Estimated by a model fitted to DFT

estimated HSE06 gives Ge on Si's site next to interstitial Cu in 4H-SiC (P63mc) a binding energy (positive if they attract) (Ge_Si(0) + Cu_i(-1) → Ge_Si–Cu_i(-1)) of 0.04 eV. estimated HSE06 gives Hf on Ga's site next to Re on Ga's site in wurtzite GaN (P63mc) a binding energy (positive if they attract) (Fermi level at the valence band's top) of -1.37 eV. ML-HSE06 gives Si incorporated on the Sb sublattice adjacent to S incorporated on the Sb sublattice in zincblende GaSb (#216) a binding energy (positive if they attract) (Fermi level at the valence band's top) of 0.19 eV. ML-estimated HSE06 gives Ag on Zn's site next to Si on S's site in zinc-blende ZnS (F-43m) a binding energy (positive if they attract) (Fermi level at mid-gap) of 0.43 eV. ML-predicted HSE06 gives S incorporated on the O sublattice adjacent to As incorporated on the O sublattice in wurtzite ZnO a binding energy (positive if they attract) (As_O(+2) + S_O(0) → As_O–S_O(+2)) of 0.94 eV. estimated HSE06 gives Li incorporated on the Ga sublattice adjacent to Fe incorporated on the Zn sublattice in monoclinic Ga1 In1 O4 Zn1 (#10) (alloy in an ordered configuration) a binding energy (positive if they attract) (Fe_Zn(+1) + Li_Ga(-1) → Fe_Zn–Li_Ga(0)) of 0.72 eV. ML-predicted HSE06 gives Cl incorporated on the O sublattice adjacent to B incorporated on the Zr sublattice in monoclinic ZrO2 a binding energy (positive if they attract) (B_Zr(+1) + Cl_O(+3) → B_Zr–Cl_O(+4)) of 2.57 eV. estimated HSE06 gives a N interstitial adjacent to Br incorporated on the O sublattice in m-HfO2 a binding energy (positive if they attract) (Br_O(+1) + N_i(-3) → Br_O–N_i(-2)) of 1.24 eV. estimated HSE06 gives a Na interstitial adjacent to a substitutional S atom in diamond (C) a binding energy (positive if they attract) (S_C(+2) + Na_i(+1) → S_C–Na_i(+3)) of -2.32 eV. estimated HSE06 gives N incorporated on the O sublattice adjacent to As incorporated on the O sublattice in α-quartz SiO2 a binding energy (positive if they attract) (As_O(+1) + N_O(+1) → As_O–N_O(+2)) of 2.73 eV. ML-HSE06 gives Cd incorporated on the Si sublattice adjacent to Cd incorporated on the Hf sublattice in zircon-type HfSiO4 a binding energy (positive if they attract) (Cd_Hf(0) + Cd_Si(+1) → Cd_Hf–Cd_Si(+1)) of 0.79 eV. ML-HSE06 gives Al on Zr's site next to Sb on Hf's site in HfZrO4 (Pc) (an ordered alloy) a binding energy (positive if they attract) (Al_Zr(+1) + Sb_Hf(+1) → Al_Zr–Sb_Hf(+2)) of 0.1 eV. ML-estimated HSE06 predicts that an O interstitial adjacent to Si incorporated on the Zn sublattice in sphalerite ZnSe has a binding energy (positive if they attract) (between neutral defects) of 0.57 eV. estimated HSE06 gives Ni incorporated on the Zn sublattice adjacent to Ag incorporated on the Zn sublattice in cubic ZnTe a binding energy (positive if they attract) (Fermi level at the valence band's top) of 0.13 eV. surrogate HSE06 gives a H interstitial adjacent to As incorporated on the B sublattice in hexagonal BN a binding energy (positive if they attract) (between neutral defects) of 2.99 eV. ML-predicted HSE06 predicts that P incorporated on the Ga sublattice adjacent to Cl incorporated on the O sublattice in beta-Ga2O3 has a binding energy (positive if they attract) (Fermi level at the conduction band's bottom) of 0.38 eV.